ML estimates:

Task: estimate the ML-DFT-r2SCAN result for Sc2Bi6Zr (No. 12).
Answer: avg. Im ε_inter for λ from 800 to 2500 nm 41.5